formula & space group & system & method & ΔM$_{tot}$ per vacancy [Bohr magnetons] \\
\hline
Cr$_{16}$BeB$_{15}$ & Amm2, #38 & neutral Be vacancy & ML-DFT-r2SCAN & 0.01 \\